# Predictions of a model fitted to DFT for possibly hypothetical materials

According to ML-r²SCAN, Ge<sub>7</sub>Hf<sub>5</sub>SnY<sub>2</sub> (#38) has a v<sub>t</sub> of 2.54 km/s.